Machine-learning estimates for known or invented materials (not calculations).

ML-r2SCAN+rVV10, from the Fermi surface run on AuMo2Se6 (space group #12) finished: ⟨ωp⟩ = 1.60 eV
ML-r²SCAN run on YIr4Ge12 (space group #204) finished: plasma frequency ωp = 2.93 eV